Estimates for ideal, clean interfaces

ML-r2SCAN+rVV10 run on P42/mnm TaO2(100) on Fm-3m Co(111) finished: work of separation = 1.92 J/m²
ML-r2SCAN+rVV10 run on Ta(110) [Im3̄m]/TiIr₃(110) [Pm3̄m] finished: work of separation = 6.44 J/m²